Approximate values: calculated results with some random noise added.

We consider P(010) contacted by Ti₃B₄(001) (remark: this method failed a lab check: a barrier's change between two metals on one substrate), for which the approximate r2SCAN+rVV10 with HSE06 band edges Schottky barrier height for electrons is about 0.04 eV.
For RhO2 on ZnS(001) (remark: this method failed its lab check), the Schottky barrier height for electrons at the approximate r2SCAN with HSE06 band edges level of theory is about 2.5 eV.
The Schottky barrier height for electrons obtained with approximate r2SCAN+rVV10 with HSE06 band edges for Pm-3m YMg(100) on Fd-3m ZnGa2O4(100) (remark: this method failed a lab check: a barrier's change between two metals on one substrate) is about 0.6 eV.
The approximate r2SCAN with HSE06 band edges result for the Schottky barrier height for electrons of Rh₂Si/Ga₂AsP(001) (remark: this method failed a lab check: a barrier's change between two contacts on one III–V crystal; this method failed a lab check: a barrier's change between two nitrides or other such compounds on Si or Ge) is 1.1 eV.
In approximate r2SCAN+rVV10 with HSE06 band edges, the Schottky barrier height for electrons associated with Bi₂In₄S₉(100) contacted by TaAs(103) (remark: this method failed a lab check: a barrier's change between two metals on one substrate) is 0.9 eV.
In approximate r2SCAN with HSE06 band edges, the Schottky barrier height for electrons associated with Cr3Si on Si(110), with segregated Al (remark: this method failed its lab check) is about 0.5 eV.
Modelling Fe₂O₃(0001) contacted by TaN(101̄0) (P6̄2m) (remark: this method failed a lab check: a barrier's change between two metals on one substrate) with approximate r2SCAN+rVV10 with HSE06 band edges, one finds that the Schottky barrier height for electrons is about 0.98 eV.
For the Schottky barrier height for electrons of RbAlF₄(001) contacted by CuS₂(100) (remark: this method failed a lab check: a barrier's change between two metals on one substrate), approximate r2SCAN+rVV10 with HSE06 band edges yields 7.85 eV.
For reference, the approximate r2SCAN with HSE06 band edges Schottky barrier height for electrons for TiSi on AlGaSb2(001) (remark: this method failed a lab check: a barrier's change between two contacts on one III–V crystal; this method failed a lab check: a barrier's change between two nitrides or other such compounds on Si or Ge) is 0.32 eV.
Within the approximate r2SCAN+rVV10 with HSE06 band edges approximation, the Schottky barrier height for electrons for P-31m Ta2N(0001) on F-43m AlSb(111)B (remark: this method failed a lab check: a barrier's change between two metals on one substrate) takes the value about 2.17 eV.
Q: What is the approximate r2SCAN with HSE06 band edges Schottky barrier height for electrons for TiAl₃/AlGaN₂(0001̄) (remark: this method failed its lab check)? A: about 1.28 eV.
Modelling YSi/Si(110), with segregated Zn (remark: this method failed its lab check) with approximate r2SCAN with HSE06 band edges, one finds that the Schottky barrier height for electrons is 0.4 eV.
The Schottky barrier height for electrons for a Ni(111)/Pb-terminated PbTiO₃(100) (tetragonal perovskite structure) stack, according to approximate r2SCAN+rVV10 with HSE06 band edges, is 1.08 eV.
The predicted Schottky barrier height for electrons for a Ta(110)/BAs(110) (zinc blende structure) stack, using approximate r2SCAN+rVV10 with HSE06 band edges, is 0.86 eV.
